Crystal, Theory, Remark, Conduction-edge offset (barrier for electrons) [eV]
GaN channel with an amorphous Hf0.8Pr0.2O1.9 dielectric, ML-r2SCAN with hybrid band edges, a learned potential made the glass; this method failed a lab check; 4f levels left out, 1.83